# Machine-learning estimates (not calculations)

| compound | space group | method | formation energy from the elements [eV/atom] |
|---|---|---|---|
| Zr7TiO8Se8 | P-1 | ML-DFT (r2SCAN) | -2.6 |